Surrogate-model predictions

P6₃/mmc Os(0001) with a P6₂22 TaGe₂(0001) overlayer was studied in estimated r2SCAN+rVV10, where its work of separation equals 4.39 J/m².
Within estimated r2SCAN+rVV10, I4/m Ta₄N₅(001) with an Im3̄m Nb(100) overlayer is found to have a work of separation of 3.62 J/m².
Within estimated r2SCAN+rVV10, Pmn2₁ Cu₂HgSiSe₄(010) with a Fd3̄m TiW(111) [bcc (111)] overlayer (remark: this method failed a lab check: work of separation) is found to have a work of separation of 2.84 J/m².
Within estimated r2SCAN+rVV10, P42/mnm CrO2(110) on F-43m CuI(100) (remark: this method failed a lab check: work of separation) is found to have a work of separation of 0.69 J/m².
Within estimated r2SCAN+rVV10, Pm3̄m LiTl(110) with a Fm3̄m Au(111) overlayer is found to have a work of separation of 1.81 J/m².
P6₃/mmc Nb₄AlC₃(0001) with a Pm3̄m SrMg(110) overlayer was studied in estimated r2SCAN+rVV10, where its work of separation equals 2.22 J/m².
Within estimated r2SCAN+rVV10, P6₃/mmc AlTi₄N₃(0001) with a Pm3̄m TbHg(100) overlayer is found to have a work of separation of 3.41 J/m².
P6₃/mmc InSe(0001) with a Cmcm La₃TaO₇(110) overlayer was studied in estimated r2SCAN+rVV10, where its work of separation equals 0.33 J/m².
P6₃/mmc MoSe₂(0001) with a P3̄m1 Co₂AlSi₂(0001) overlayer was studied in estimated r2SCAN+rVV10 (remark: this method failed a lab check: work of separation), where its work of separation equals 0.38 J/m².
Within estimated r2SCAN+rVV10, Fddd Sc₂S₃(001) with a Pnma Ir₂Si(010) overlayer (remark: this method failed a lab check: work of separation) is found to have a work of separation of 1.34 J/m².
P2₁2₁2₁ GeF₂(011) with a Pm3̄m Sc₃InN(110) overlayer was studied in estimated r2SCAN+rVV10 (remark: this method failed a lab check: work of separation), where its work of separation equals 2.67 J/m².
Within estimated r2SCAN+rVV10, Cmce KO(110) with a Pm3̄m TaIr₃(100) overlayer (remark: this method failed a lab check: work of separation) is found to have a work of separation of 1.42 J/m².
Within estimated r2SCAN+rVV10, P63/mmc NbSe2(0001) on P-3m1 PtTe2(0001) is found to have a work of separation of 0.39 J/m².
R3̄m YOF(0001) with a P2₁/c LaVO₄(010) overlayer was studied in estimated r2SCAN+rVV10, where its work of separation equals 0.58 J/m².
Within estimated r2SCAN+rVV10, P3̄m1 SrMg₂N₂(101̄1) with a Cmc2₁ Y₃GaO₆(110) overlayer is found to have a work of separation of 1.25 J/m².
R3̄m B₁₃C₂(011̄2) with a Pm3̄m NdB₆(111) overlayer was studied in estimated r2SCAN+rVV10, where its work of separation equals 2.95 J/m².
I4/mmm Pa(110) on R-3m Ba3As2O8(01-12) was studied in estimated r2SCAN+rVV10 (remark: this method failed a lab check: work of separation), where its work of separation equals 1.4 J/m².
Within estimated r2SCAN+rVV10, F-43m NbRuSb(100) on P-4m2 InGaSb2(112) [zincblende (110)] is found to have a work of separation of 1.45 J/m².
Cm InGa₃N₄(010) [wurtzite (11-20)] with a Pm3̄m SrMg(111) overlayer was studied in estimated r2SCAN+rVV10 (remark: this method failed a lab check: work of separation), where its work of separation equals 2.12 J/m².
P6/mmm YSi₂(112̄0) with a P6₃/mmc Pt₂Si₃(0001) overlayer was studied in estimated r2SCAN+rVV10, where its work of separation equals 2.41 J/m².
Fm3̄m BaO(100) with a P2₁/c Pd₇Se₂(001) overlayer was studied in estimated r2SCAN+rVV10 (remark: this method failed a lab check: work of separation), where its work of separation equals 1.22 J/m².
Within estimated r2SCAN+rVV10, F4̄3m InAs(111)A with a P3̄m1 SrMg₂As₂(0001) overlayer is found to have a work of separation of 0.91 J/m².
Within estimated r2SCAN+rVV10, Pnma Sr₂Si(001) with an I4̄2d AgGaS₂(110) overlayer is found to have a work of separation of 1.42 J/m².
Pbca HfO₂(001) with a Pnma NiSi(001) overlayer was studied in estimated r2SCAN+rVV10 (remark: this method failed a lab check: work of separation), where its work of separation equals 1.87 J/m².